# Properties predicted by machine learning for possibly hypothetical materials (not calculations)

When BiSb$_{2}$AlS$_{6}$ [C2/c] is calculated with ML-r²SCAN shifted to the HSE06 gap + SOC, the Δn(589 nm) is 0.54. We ran ML-DFT-r2SCAN on CaYMg6Sc2 [P-1] and found that its ε$_{2}$ at 633 nm is 14.3. We ran ML-r²SCAN+rVV10 shifted to the HSE06 gap on C$_{13}$H$_{12}$N$_{5}$ [P2$_{1}$] and found that its ideal PCE at 0.5 μm absorber thickness (direct transitions only) is 0.5 %. We ran ML-r²SCAN+rVV10 on ordered SnSb$_{0.5}$As$_{1.5}$ [P3m1] and found that its density is 6.31 g cm⁻³. We ran ML-DFT-r2SCAN on AcCrO$_{4}$Cl [C2/m] (at 300 K) and found that its median free path of the heat carriers is 13.7 nm. When C$_{8}$H$_{6}$N$_{2}$O$_{4}$ [C222$_{1}$] is calculated with ML-DFT-r2SCAN, the intensity of the strongest IR band is 1062 km/mol. When SrNi$_{2}$Ti$_{3}$ [P6/mmm] is calculated with ML-DFT-r2SCAN, the incompressibility K is 90 GPa. When Cu$_{2}$C$_{4}$N$_{2}$H$_{3}$SCl [P$\bar{1}$] is calculated with ML-r²SCAN+rVV10 shifted to the HSE06 gap, the photon energy at which the direct absorption coefficient reaches 10 μm⁻¹ is 2.65 eV. When Ga11AlO18 [P3] is calculated with ML-DFT-r2SCAN, the total infrared intensity is 21760 km/mol. When TcNiB [Fmmm] is calculated with ML-r²SCAN+rVV10, the abs((N_↑ − N_↓)/(N_↑ + N_↓)) at E$_{F}$ is 2.1 %. When RbBr [Pm$\bar{3}$m] is calculated with ML-r²SCAN + SOC, the linear spin-splitting coefficient of the conduction band is 0.0000 eV Å. When Ba7PtAu4 [Cm] is calculated with ML-DFT-r2SCAN, the ρλ along the worst axis is 51 ×10⁻¹⁶ Ω m². We ran ML-r²SCAN+rVV10 shifted to the HSE06 gap on C4H4HgO6 [P212121] and found that its photon energy at which the direct absorption coefficient reaches 1 μm⁻¹ is 5.09 eV. When Gd$_{2}$Co$_{17}$ [R$\bar{3}$m] is calculated with ML-DFT-r2SCAN, the N(E$_{F}$) with SOC is 0.86 per eV per atom. When amorphous Zr$_{0.42}$Ta$_{0.33}$Hf$_{0.25}$O$_{x}$ is calculated with ML-r²SCAN with HSE06's shift (remark: a learned potential made the glass; this method failed a lab check), the refractive index at a wavelength of 633 nm is 2.149. When Mg$_{4}$NiS$_{5}$ [C2/m] is calculated with ML-r²SCAN+rVV10, the atomic volume is 16.8 Å3/atom.